Provenance: each value below was estimated by a machine-learned model emulating the named method, and none was calculated or measured. Some random noise has been added.

Evaluating the defect-pair binding energy for Te occupying one Se site paired with C at a site normally held by Se at nearest-neighbour distance in monolayer MoSe2 (remark: all defects neutral) with ML-predicted HSE06 gives 0.2 eV.
The short answer is that the ML-predicted HSE06 pairwise binding energy for one Na atom in an interstitial position and interstitial Mn side by side in In2O3 (Ia-3) (remark: all defects neutral) is 0.41 eV.
The short answer is that the ML-predicted r2SCAN solute segregation energy (energy with the dopant at its preferred interface site less that with it in the semiconductor) for one O atom in an interstitial position sitting between the PdIn (CsCl type) film and the SiGe(001) surface (remark: an idealized interface) is -1.36 eV.
For reference, the ML-predicted HSE06 binding energy (separated minus paired, all defects neutral) for the 1NN complex of the Au-on-Si substitution with an extra F atom between lattice sites in SiGe is about 0.6 eV.
For reference, the ML-predicted HSE06 pair binding strength (energy by which the neutral pair lies below its separate neutral constituents) for Cr occupying one Si site next to Sn substituting for Ge in SiGe, ordered as zinc blende (the real alloy is random) is 0.4 eV.
According to ML-predicted r2SCAN+rVV10, the relaxed film-substrate work of separation for Pt(111) deposited over F at 0.85 monolayer coverage on ZnO(11-20) (wurtzite structure) (remark: this method failed a lab check: a work of adhesion's change between two substrates) equals about 1.7 J/m².
The ML-predicted HSE06 result for the association energy (energy released on pairing, with all species neutral) of a pair of adjacent defects in monolayer MoS2 comprising an added Ru atom on top of the layer and a vacancy left by a missing Mo atom is 6.3 eV.
Using ML-predicted HSE06, we find that the neutral-pair binding energy (positive when the pair is more stable than its separate neutral parts) for Br occupying one Se site directly beside Si on the Mo sublattice in monolayer MoSe2 is 2.3 eV.
